Learned estimates of DFT results for materials that may not exist (not simulated directly).

When orthorhombic intermetallic WRh₃ in Pmmn is calculated with ML-r2SCAN, the resistivity times mean free path is 10.8 ×10⁻¹⁶ Ω m².
When monoclinic scandium carbide Sc₇C₅ in C2/m is calculated with ML-r2SCAN, the resistivity times mean free path is 43.1 ×10⁻¹⁶ Ω m².
When hexagonal ErN₂Al₃ in P6/mmm is calculated with ML-r2SCAN, the resistivity times mean free path is 20.2 ×10⁻¹⁶ Ω m².
We ran ML-r2SCAN on monoclinic intermetallic Sr₄Ca₃Zn₂ in C2/m and found that its resistivity times mean free path is 29.4 ×10⁻¹⁶ Ω m².